Values estimated by a neural network for possibly hypothetical materials (not calculations)

| compound | symmetry | case | theory | remark | formation energy (E_F = E_g/2) [eV] |
|---|---|---|---|---|---|
| CdCu2S2SiTe2 | #42 | sulfur-on-tellurium antisite, at the chemical potential limit most favorable to the defect | ML-r2SCAN+rVV10 with HSE06 band edges | further charges may be stable | -0.01 |
| C17H14ClNO | #4 | vacancy on the nitrogen sublattice, at the chemical potential limit most favorable to the defect | ML-r2SCAN with HSE06 band edges | further charges may be stable | 1.61 |
| scheelite-type sodium perrhenate | - | vacancy on the oxygen sublattice, at the chemical potential limit most favorable to the defect | ML-r2SCAN with HSE06 band edges | further charges may be stable | 1.32 |
| AgCN3Sn | #8 | iron substitutional on carbon, at the chemical potential limit most favorable to the defect | ML-r2SCAN with HSE06 band edges | further charges may be stable | 1.96 |